Machine-learning estimates, not calculations

Q: What does ML-predicted r²SCAN+rVV10 give for TiSe2(0001) with a VB2(10-12) overlayer?
A: The W_sep is 1.5 J m-2.

Q: What does ML-predicted r²SCAN+rVV10 give for Pbca HfO2(010) on Fm-3m BaF2(111)?
A: The W_sep is 1.5 J m-2.

Task: estimate the ML-predicted r²SCAN+rVV10 result for Pm-3n Mo3Si(110) on Fd-3m ZnAl2S4(110) (remark: this method failed a lab check: work of separation).
Answer: W_sep 2.5 J m-2

Q: What does ML-predicted r²SCAN+rVV10 give for AlSb(100) with a Zn(0001) overlayer (remark: this method failed a lab check: work of separation)?
A: The W_sep is 1 J m-2.